Machine-learning estimates, not calculations

| compound | theory | remark | interface separation energy [J/m²] |
|---|---|---|---|
| P63/mmc MnBi(10-10) on R-3m KBiS2(10-14) | ML-estimated r2SCAN+rVV10 | this method failed a lab check: work of separation | 0.41 |
| Fm-3m Ar(110) on F-43m ZnS(110) | ML-estimated r2SCAN+rVV10 | - | 0.17 |
| film of YOF (0001) [R-3m] on NaF (100) [Fm-3m] | ML-estimated r2SCAN+rVV10 | - | 0.45 |
| film of LiO (11-20) [P6<sub>3</sub>/mmc] on NaCl (110) [Fm-3m] | ML-estimated r2SCAN+rVV10 | - | 0.96 |
| film of Cd<sub>2</sub>GeAs<sub>4</sub> (001) [Pnma] on YTaO<sub>4</sub> (010) [P2/c] | ML-estimated r2SCAN+rVV10 | - | 0.49 |
| film of CoGe (001) [C2/m] on Y<sub>2</sub>BiO<sub>2</sub> (001) [I4/mmm] | ML-estimated r2SCAN+rVV10 | - | 2.62 |
| I4/mmm In(101) on Fd-3m NdMg2(110) | ML-estimated r2SCAN+rVV10 | - | 1.83 |
| film of AgCoO<sub>2</sub> (10-10) [P6<sub>3</sub>/mmc] on Sr<sub>2</sub>Nb<sub>2</sub>O<sub>7</sub> (010) [Cmc2<sub>1</sub>] | ML-estimated r2SCAN+rVV10 | - | 0.77 |
| P4132 Mo3Al2C(110) on I-42d CuAlSe2(110) | ML-estimated r2SCAN+rVV10 | this method failed a lab check: work of separation | 1.86 |
| film of Mo<sub>3</sub>B<sub>2</sub> (110) [P4/mbm] on IrSi (010) [Pnma] | ML-estimated r2SCAN+rVV10 | - | 4.38 |
| film of BaPd (111) [Cmcm] on FeSi<sub>2</sub> (010) [Cmce] | ML-estimated r2SCAN+rVV10 | this method failed a lab check: work of separation | 2.08 |
| film of Ir<sub>2</sub>P (110) [Fm-3m] on LaSe (100) [Fm-3m] | ML-estimated r2SCAN+rVV10 | - | 2.33 |
| film of Co (110) [Fm-3m] on Y<sub>2</sub>BiO<sub>2</sub> (101) [I4/mmm] | ML-estimated r2SCAN+rVV10 | - | 1.65 |
| film of NiSb (10-11) [P6<sub>3</sub>/mmc] on KErTe<sub>2</sub> (11-20) [R-3m] | ML-estimated r2SCAN+rVV10 | this method failed a lab check: work of separation | 1.11 |
| film of SrY<sub>2</sub>O<sub>4</sub> (100) [Pnma] on Er<sub>2</sub>O<sub>2</sub>Se (0001) [P-3m1] | ML-estimated r2SCAN+rVV10 | - | 0.82 |
| film of Zr<sub>3</sub>Al<sub>3</sub>C<sub>5</sub> (0001) [P6<sub>3</sub>/mmc] on Ta<sub>2</sub>B (001) [I4/mcm] | ML-estimated r2SCAN+rVV10 | - | 3.14 |